Estimates, from a fitted model

Each compound, then its ML-estimated atomic volume [Å³]
NpCuAsO: 15.57
Lu5.5Pu0.5Bi2Mo: 26.7
Ga4Pu3: 21.6
CsThCuO3: 20.4
SrUS2O8: 13.90
N0.02Po0.98: 36.9
UZrNb2O10: 13.55
UCu2Sn2: 20.1
ThGa8Pt3: 17.46
ThPr3S2N3: 20.3
BaPo: 44.5
ThSiS4: 23.5
RhAsU [P-62m]: 18.64
UEr2Cr2O9: 11.86
Th6Ta8N2O29: 13.19
K3UH7: 16.26
RbPuTe2S7: 26.9
RbUSb5O11F: 17.39